Surrogate-model predictions

cubic CeO$_{2}$(111)/rhombohedral BiI$_{3}$(0001) interface | ML-predicted r2SCAN+rVV10 | work of separation 0.28 J m-2
B2 TiRe(111)/orthorhombic TiGe$_{2}$(111) interface | ML-predicted r2SCAN+rVV10 | work of separation 4.52 J m-2
rock-salt TbTe(100)/zircon-type HfSiO$_{4}$(110) interface | ML-predicted r2SCAN+rVV10 (remark: this method failed a lab check: work of separation) | work of separation 0.61 J m-2
hexagonal Ni$_{3}$N(0001)/tetragonal NbP(103) interface | ML-predicted r2SCAN+rVV10 | work of separation 4.09 J m-2
orthorhombic Co$_{2}$Si(001)/bcc V(110) interface | ML-predicted r2SCAN+rVV10 | work of separation 5.38 J m-2
A15 Nb$_{3}$Au(110)/cubic K$_{2}$Se(110) interface | ML-predicted r2SCAN+rVV10 (remark: this method failed a lab check: work of separation) | work of separation 1.22 J m-2
Fd-3m ScNi2(100) on Cmcm SnSe(010) | ML-predicted r2SCAN+rVV10 (remark: this method failed a lab check: work of separation) | work of separation 1.91 J m-2
Pm-3n Mo3Si(100) on Cmcm La3TaO7(100) | ML-predicted r2SCAN+rVV10 (remark: this method failed a lab check: work of separation) | work of separation 1.63 J m-2
cubic LaRh$_{2}$(111)/hexagonal Co(10$\bar{1}$0) interface | ML-predicted r2SCAN+rVV10 | work of separation 2.81 J m-2
tetragonal TaO$_{2}$(110)/hexagonal Ru$_{2}$B$_{3}$(10$\bar{1}$2) interface | ML-predicted r2SCAN+rVV10 | work of separation 2.53 J m-2
Pca21 ZrO2(110) on Pna21 ZnGeN2(010) | ML-predicted r2SCAN+rVV10 | work of separation 1.53 J m-2
Fm-3m LaMg3(111) on Fd-3m LaMg2(100) | ML-predicted r2SCAN+rVV10 | work of separation 1.82 J m-2